Estimates, from a fitted model

Columns: ML-estimated bandgap [eV]; ML-estimated dielectric constant ε_∞
Mg18In3Ag3Se10S14: 2.7 4.88
SnPF (R-3m): 1.7 7.3
Al0.67B0.33N: 5.9 4.23
ytterbium tantalum oxide YbTa3O9 (P21/m): 3.8 4.56
K2Cd(SnS3)2: 2.5 4.57
SrAu0.98Cr0.02I5O15: 2.5 4.03
aluminum gallium phosphide Al0.64Ga0.36P: 2.4 8.0
NaAs(PS3)2: 2.5 5.2
P1.0094As0.0206Se2: 2.2 6.9
KCuPbS3: 1.1 7.3
Al0.1Cd0.8Sb0.2Te0.9: 1.2 8.8
Cu2Zn0.75Cd0.25SnS4: 1.5 7.3
lanthanum gadolinium hydride La0.7Gd0.3H3: 2.1 8.1
Be(InTe2)2: 1.5 8.4
SnSe0.2O1.8: 2.7 4.29
BaCu2Ge0.46Sn0.54Se4: 1.6 7.2
MnO3Pb: 1.6 7.8
barium nitride Ba3N2: 0.8 8.1
Mg3O6W: 3.9 3.73
Rb2Cd3Se4O12: 4.6 3.16
Rb3AgSn3S8: 2.3 4.76
Li2ZnPb0.6Sn0.4S4 (Pc): 2.2 4.99
Bi0.1Sb0.9CrS3: 0.9 11.2
yttrium erbium vanadium oxide YErV4O13: 3.0 4.00
Pr2SO6: 6.0 3.49
DyBi2SbO7: 2.7 5.1
Li2Ni3B2W3O16: 3.2 4.09
NdPd3S2O2 (Pm-3n): 0.9 9.8
GePbS2: 1.3 10.1
ZnSe0.94O0.06: 2.5 6.0
RbSrAsS4: 2.9 4.21
LiNb0.71Ta0.29O3: 3.9 4.86